Crystal, Theory, Density [g/cm³]
amorphous Si41Mg31Ta28 oxide, an ML model of a learned potential, 4.25
amorphous Si0.57Sc0.24La0.19O0.949N0.557, an ML model of a learned potential, 3.85
amorphous Ge19As50S31, an ML model of a learned potential, 3.80
amorphous La50Al27Sb23 oxide, an ML model of a learned potential, 5.11
amorphous Sb19Te47Se34, an ML model of a learned potential, 5.51
amorphous 76.4SiO2·18.8SrO·4.7La2O3, an ML model of a learned potential, 3.05
amorphous As95Mg5 oxide, an ML model of a learned potential, 3.50
amorphous Ga22Te78, an ML model of a learned potential, 5.44